| Formula | Method | Remark | Result |
|---|---|---|---|
| amorphous Ge₂₁Te₅₅Se₂₄ (at.%) | ML-r²SCAN with HSE06's shift | a learned potential made the glass; this method failed a lab check | predicted Tauc bandgap Eg 0.83 eV |
| Y₂In/c-BN(001) interface | ML-r²SCAN | - | γ_int 2.11 J m-2 |